These calculated values have been blurred a little, so none is exact

| Compound | Space group | System | Functional | Remark | Result |
|---|---|---|---|---|---|
| HfZrO4 | Pc | F on O's site next to interstitial H, an ordered alloy | approximate HSE06 | - | complex binding energy for total charge +2 0.14 eV |
| monoclinic ZrO2 | - | one Ga atom in place of a host Zr atom and substitutional Hf on the Zr site side by side | approximate HSE06 | the host may rearrange around Ga_Zr–Hf_Zr(+2); the host may rearrange around Ga_Zr(+2) | fixed-charge binding energy (q = +2) -0.05 eV |
| β-Si3N4 | - | B on Si's site next to C on N's site | approximate HSE06 | - | binding energy (attraction positive) for B_Si(0) + C_N(+1) + h⁺ → B_Si–C_N(+2) 1.17 eV |
| 4H-SiC | P63mc | vanadium (V, which isn't a vacancy) on Si's site next to interstitial F | approximate HSE06 | - | E_b (vanadium_Si[−1] + F_i[−1] -> (vanadium_Si–F_i)[−2], positive means attraction) 0.17 eV |
| β-Ga2O3 | - | Zr at a site normally held by Ga in the first coordination shell of Fe at a site normally held by Ga | approximate HSE06 | - | binding energy with pair and constituents neutral 0.91 eV |
| monoclinic HfO2 | - | substitutional Sn on the Hf site in the first coordination shell of Al substituting for Hf | approximate HSE06 | - | energy of the 0/-1 transition above the valence band top 0.81 eV |
| Ge-I | - | In_Ge-F_i pair | approximate HSE06 | - | fixed-charge binding energy for In_Ge(-1) + F_i(-1) → In_Ge–F_i(-2) -0.54 eV |
| CdTe | F-43m | N_int^0, zinc-blende, unpaired electrons: 1 | approximate HSE06 | The search reached its limit of time before it had tried every likely hop, so a lower path is likelier than usual | activation energy for migration (in all three dimensions) 0.69 eV |
| hafnon, HfSiO4 | - | single Y atom replacing Hf in the first coordination shell of a single P atom replacing Si | approximate HSE06 | - | binding energy (positive if they attract) (P_Si(+1) + Y_Hf(-1) → P_Si–Y_Hf(0)) 0.16 eV |
| 2H-AlN | - | complex of a missing N atom and a H atom at an interstitial site | approximate HSE06 | - | binding energy in the neutral charge state 3.14 eV |
| α-Al2O3 | - | nearest-neighbour pair of La occupying one Al site and C occupying one O site | approximate HSE06 | C_O–La_Al(+6) may not be converged; C_O–La_Al(+4) may not be converged; the host may rearrange around C_O–La_Al(+4); the host may rearrange around C_O–La_Al(+6) | +6/+4 level, VBM-referenced 1.28 eV |
| crystalline InGaZnO4, with Ga and Zn ordered in rows | - | nearest-neighbor pair of a hydrogen interstitial and substitutional tin on the indium sublattice | approximate HSE06 | - | Fermi-level-dependent binding energy at mid-gap -0.41 eV |
| zinc-blende GaAs | F-43m | nearest-neighbor pair of Sn substituting for Ga and an As_Ga substitution | approximate HSE06 | - | binding energy for As_Ga(+1) + Sn_Ga(+1) → As_Ga–Sn_Ga(+2) -0.68 eV |
| alpha-quartz SiO2 | - | Ga_Si-H_i pair | approximate HSE06 | - | pair binding energy at total charge +1 0.72 eV |
| diamond cubic Si | Fd-3m | first-neighbour pair formed by the Ge_Si substitutional defect and the Li interstitial | approximate HSE06 | - | complex binding energy, Ge_Si(0) + Li_i(+1) → Ge_Si–Li_i(+1) 0.05 eV |
| rhombohedral LaAlO3 | - | Ca_La substitutional defect directly beside the Mg-on-Al substitution | approximate HSE06 | - | binding energy for E_F pinned at mid-gap -0.28 eV |
| Cu | Fm-3m | Au hopping via vacancies, fcc, on Cu's site, paired with a vacancy of Cu | approximate r2SCAN | - | energy barrier for diffusion (excluding formation) (in all three dimensions) 0.67 eV |
| AlAs | F-43m | Fe migration by the interstitial mechanism, zinc-blende, charge 0, unpaired electrons: 2 | approximate r2SCAN | - | migration barrier (in all three dimensions) 0.43 eV |
| zircon, ZrSiO4 | - | N at a site normally held by O with the Y_Zr substitutional defect as its nearest neighbour | approximate HSE06 | - | binding energy of the pair in charge state -2 -0.35 eV |
| BN | P63/mmc | interstitial Mn diffusion, hexagonal, charge +2, unpaired electrons: 5 | approximate r2SCAN | - | migration enthalpy (within the (0 0 1) plane) 0.64 eV |
| zinc-blende SiGe | F-43m | V_Si-F_i complex, an ordered alloy | approximate HSE06 | v_Si–F_i(-1) can rearrange into a lower defect; v_Si–F_i(-2) can rearrange into a lower defect | -1/-2 level, VBM-referenced 1.06 eV |
| bixbyite Y2O3 | - | Si_Y-O_i pair | approximate HSE06 | - | position of the +1/-1 level above the VBM 1.99 eV |
| wurtzite GaN | - | C replacing a Ga atom paired with F on the N site | approximate HSE06 | - | binding energy (positive if they attract) (between neutral defects) 1.21 eV |
| alpha-SnO | P4/nmm | F_O-V_O pair | approximate HSE06 | - | binding energy evaluated at the valence band's top -0.08 eV |
| wurtzite ZnO | - | In_Zn-Na_Zn complex | approximate HSE06 | a level of Na_Zn may be missing | binding energy (positive if they attract) (Fermi level at the conduction band's bottom) 0.3 eV |
| hexagonal La2O3 | - | complex of one N atom in place of a host O atom and the H interstitial at nearest-neighbour separation | approximate HSE06 | the host may rearrange around N_O–H_i(+2) | energy of the +2/0 transition above the valence band top 1.6 eV |
| bulk 2H-MoS2 | - | interstitially diffusing C, q = 0 | approximate r2SCAN | - | long-range migration barrier (within the (0 0 1) plane) 1.99 eV |
| rutile GeO2 | P42/mnm | complex of an arsenic atom occupying a germanium site and a vacancy on the germanium site | approximate HSE06 | As_Ge–v_Ge can rearrange into a lower defect | transition level for -2/-3 relative to the VBM 1.83 eV |
| cubic diamond (C) | - | complex of S occupying one C site and a single Mg atom replacing C at nearest-neighbour separation | approximate HSE06 | - | pair binding energy for a Fermi level at the valence band's top 1.01 eV |
| rock-salt MgO | - | nearest-neighbour pair of the Na-on-Mg substitution and a vacancy on the Mg sublattice | approximate HSE06 | - | binding energy in the neutral charge state 0.61 eV |
| garnet Y3Al5O12 | - | Ta(i) carrying total charge +2, unpaired electrons: 1 | approximate r2SCAN | By the program's test, r2SCAN's top is a crossing of two electronic states, and not a smooth saddle | migration barrier (in all three dimensions) 1.52 eV |